Estimated by a model fitted to DFT

Task: estimate the ML-estimated HSE06 result for W replacing Hf paired with Ta replacing Hf in m-HfO2.
Answer: binding energy (positive if they attract) (Fermi level at the conduction band's bottom) -0.13 eV

Q: What does surrogate HSE06 give for N at an interstitial site paired with Cu at an interstitial site in 4H-SiC?
A: The binding energy (positive if they attract) (Cu_i(+1) + N_i(-1) → Cu_i–N_i(0)) is 1.78 eV.